Estimated by a model fitted to DFT

Formula & Space group & Case & Method & Result \\
\hline
diamond cubic Si & Fd-3m & Zn in place of one Si atom beside a Pd atom occupying a Si site & ML-predicted HSE06 & binding energy (positive if they attract) (Pd_Si(0) + Zn_Si(-1) → Pd_Si–Zn_Si(-1)) 1.36 eV \\
HfZrO4 & Pc & In_Zr-Ti_Hf pair, an ordered alloy & estimated HSE06 & binding energy for In_Zr(0) + Ti_Hf(+1) → In_Zr–Ti_Hf(+1) 0.3 eV \\
wurtzite GaN & P63mc & C_Ga-Cl_N complex & ML-predicted HSE06 & binding energy of the complex formed via C_Ga(+1) + Cl_N(0) + e⁻ → C_Ga–Cl_N(0) 2.25 eV \\
HfO2 & Pca21 & single As atom replacing Hf adjacent to interstitial H & ML-predicted HSE06 & binding energy (positive if they attract) (As_Hf(+1) + H_i(+1) → As_Hf–H_i(+2)) 0.31 eV \\
bixbyite In2O3 & Ia-3 & Cu atom at an interstitial site beside an In vacancy & ML-estimated HSE06 & pair binding energy (v_In(0) + Cu_i(+1) → v_In–Cu_i(+1)) 2.3 eV \\
β-Ga2O3 & - & Y at a site normally held by Ga next to a vacancy on the O sublattice & estimated HSE06 & binding energy (Fermi level at mid-gap) 0.21 eV \\
monoclinic ZrO2 & - & F on O's site next to Mn on Zr's site & estimated HSE06 & reaction energy gain for F_O(+1) + Mn_Zr(+1) → F_O–Mn_Zr(+2) -0.11 eV \\
wurtzite AlN & - & Si substituting for Al and As at a site normally held by N side by side & ML-predicted HSE06 & binding energy (attraction positive) for As_N(0) + Si_Al(+1) → As_N–Si_Al(+1) 0.35 eV \\